Compound & Symmetry & System & Method & Remark & Result \\
\hline
PdSb/β-Ga2O3(100) interface & - & - & ML-r2SCAN with HSE06 band edges & this method failed a lab check & electron barrier 0.96 eV \\
amorphous (TeO2)0.57(SiO2)0.43 & - & - & ML-r2SCAN+rVV10 & a learned potential made the glass & density 4.35 g/cm³ \\
amorphous Fe51K26Cr23 & - & - & ML-r²SCAN & a learned potential made the glass; the modulus is about 15% above a fully relaxed glass's & Young's modulus 35.2 GPa \\
Rh2C9 & Pnna & - & ML-r²SCAN & - & shear modulus 123 GPa \\
junction between In0.75Al0.25As0.3125P0.125Sb0.5625 and Zn0.3125Mg0.6875Te, pseudomorphic on CdTe(001) & - & - & ML-HSE06 + SOC & this method failed a lab check & electron barrier from the first layer into the second 1.19 eV \\
PdSeS (2L) & - & - & ML-r2SCAN+rVV10 & this method failed a lab check & work of separation 0.413 J/m² \\
MoRuP & P-62m & (10-10) slab & ML-RPBE & - & adsorption energy of C by RPBE 1.43 eV \\
amorphous Al58Ta25La14Si3 oxide & - & - & an ML model of a learned potential & - & density 5.08 g/cm³ \\
GeLaMnRuO6 & P2_1/c & - & ML-r2SCAN+U & - & electron effective mass 5.9 electron masses \\
monoclinic HfSe3(001) grown on TiO2(110) [P4_2/mnm], lattice match 4 & - & - & ML-r2SCAN+rVV10 with HSE06 band edges & - & valence offset (film less substrate) 2.32 eV \\
junction between In0.9375Ga0.0625As0.0625P0.9375 and In0.1875Al0.0625Ga0.75Sb, pseudomorphic on InP(110) & - & - & ML-HSE06 + SOC & this method failed a lab check & hole barrier from the first layer into the second -1.32 eV \\
amorphous (SiO2)0.543(Al2O3)0.235(MgO)0.222 & - & - & an ML model of a learned potential & - & density 2.55 g/cm³ \\
In0.5Ga0.5As0.8125P0.1875/Al0.125Ga0.875As0.9375P0.0625 on GaAs(110) & - & - & ML-HSE06 + SOC & this method failed a lab check & hole barrier from the first layer into the second 0.22 eV \\
Ca2Re2C3 & C2/m & (31-1) slab & ML-r²SCAN & - & work function 3.42 eV \\
amorphous (HfO2)0.571(Al2O3)0.207(B2O3)0.186(P2O5)0.036 & - & - & ML-r2SCAN+rVV10 & a learned potential made the glass & formation energy -3.24 eV/atom \\
Ge16PF31 & P1 & (110) surface & ML-r²SCAN & - & ionization energy 6.53 eV \\